{"formula": "Fm-3m NdTe(100) on Ibam SiSe2(110)", "xc": "ML-r2SCAN+rVV10 with HSE06 band edges", "remark": "this method failed a lab check; 4f levels left out", "electron barrier [eV]": 0.16}
{"formula": "CuPt₁₂Hf₃", "sg": "P4/mmm, tetragonal", "xc": "ML-r²SCAN", "bulk modulus [GPa]": 243}
{"formula": "V₂AlC(0001) [P6₃/mmc] on Au(100) [Fm3̄m], fit 4", "xc": "ML-r2SCAN+rVV10", "remark": "this method failed a lab check", "work of separation [J/m²]": 4.38}
{"formula": "PuAuBaTe₃", "sg": "Cmcm, orthorhombic", "case": "Te vacancy defect, at the defect's most favorable μ limit", "xc": "ML-r2SCAN with HSE06 band edges", "remark": "further charges may be stable", "formation energy with Fermi level in mid gap [eV]": 1.86}
{"formula": "Bi₄GaSr₃", "sg": "P4̄3m, cubic", "case": "(331) surface", "xc": "ML-RPBE", "surface energy [J/m²]": 0.25}
{"formula": "Zr₅Mg₂N₈", "sg": "F222, orthorhombic", "xc": "ML-r²SCAN", "predicted band gap [eV]": 1.03}
{"formula": "ordered MgSe₀.₂₅Te₀.₇₅", "sg": "Pmn2₁, orthorhombic", "case": "Te vacancy defect", "xc": "ML-HSE", "remark": "further charges may be stable", "transition level above valence band (+1/0) [eV]": 1.70}
{"formula": "Ga₅Sb₃Te₃", "sg": "Pmm2, orthorhombic", "xc": "ML-r2SCAN+rVV10", "bulk modulus [GPa]": 41.1}
{"formula": "monolayer ZrS3 on Ti2CCl2", "xc": "ML-r2SCAN+rVV10", "unrelaxed work of separation [J/m²]": 0.28}
{"formula": "LaGdAu6O12", "sg": "C2", "xc": "ML-r²SCAN", "hole mass [m_e]": 3.3}
{"formula": "amorphous Sb62La22Al16 oxynitride with 35% N", "xc": "ML-r²SCAN", "remark": "a learned potential made the glass", "predicted gap with tail states [eV]": 2.23}
{"formula": "V₂HfBi₂Sr₂O₁₂", "sg": "P1̄, triclinic", "xc": "ML-r2SCAN+rVV10", "bulk modulus [GPa]": 69}
{"formula": "InSc₅N₅", "sg": "P4/mmm, tetragonal", "xc": "ML-PBEsol + SOC", "resistivity at 300 K [μΩ cm]": 22.4}
{"formula": "Hf₅N₄", "sg": "I4/m, tetragonal", "case": "(001) surface", "xc": "ML-RPBE", "adsorption energy of CO by RPBE [eV]": -2.99}
{"formula": "In0.0625Ga0.9375As/GaAs0.625P0.375 on GaAs(001)", "xc": "ML-HSE06 + SOC", "remark": "this method failed a lab check", "electron barrier from the first layer into the second [eV]": 0.30}
{"formula": "C₉H₇ClOS₂", "sg": "P2₁/c, monoclinic", "xc": "ML-r2SCAN+rVV10", "predicted band gap [eV]": 2.52}